ML estimates for known or invented materials (not simulated directly).

Sr2Ag4Sn3Ge (space group P-4m2) was studied in ML-r2SCAN, where its cohesive energy of the solid equals 3.2 eV atom⁻¹.
Within ML-r2SCAN+rVV10, BaSrPa4Se12 (space group P21/c) is found to have a cohesive energy of the solid of 5.3 eV atom⁻¹.
Within ML-r2SCAN, Sr8Tl4In9Sn3Pt6 (space group P31m) is found to have a cohesive energy of the solid of 3.6 eV atom⁻¹.
K5YZr3Se8 (space group P3m1) was studied in ML-r2SCAN+rVV10, where its cohesive energy of the solid equals 4.5 eV atom⁻¹.
Within ML-r2SCAN, Zr5NiSb5Ir3 (space group I4/mmm) is found to have a cohesive energy of the solid of 5.6 eV atom⁻¹.
BaNiZn2F8 (space group P-1) was studied in ML-r2SCAN, where its cohesive energy of the solid equals 4.2 eV atom⁻¹.
Within ML-r2SCAN, NbTiCu (space group Cm) is found to have a cohesive energy of the solid of 5.0 eV atom⁻¹.
Pd4AgAl (space group C2/m) was studied in ML-r2SCAN, where its cohesive energy of the solid equals 4.3 eV atom⁻¹.
CuGaWCr2O8 (space group Cmc21) was studied in ML-r2SCAN, where its cohesive energy of the solid equals 5.5 eV atom⁻¹.
Sr2AuNb (space group P21/m) was studied in ML-r2SCAN, where its cohesive energy of the solid equals 3.5 eV atom⁻¹.
AgMgAlTe3 (space group C2221) was studied in ML-r2SCAN, where its cohesive energy of the solid equals 3.1 eV atom⁻¹.
Within ML-r2SCAN, YIn7N8 (space group Cm) is found to have a cohesive energy of the solid of 4.0 eV atom⁻¹.
Within ML-r2SCAN+rVV10, Fr8Rb2Hf5O2F30 (space group P-1) is found to have a cohesive energy of the solid of 5.2 eV atom⁻¹.
Within ML-r2SCAN+rVV10, Y4BiS3 (space group Pm-3m) is found to have a cohesive energy of the solid of 5.6 eV atom⁻¹.
Within ML-r2SCAN, AuNi5S2 (space group I4/mmm) is found to have a cohesive energy of the solid of 4.3 eV atom⁻¹.
Within ML-r2SCAN, CaLaCu4 (space group F-43m) is found to have a cohesive energy of the solid of 3.7 eV atom⁻¹.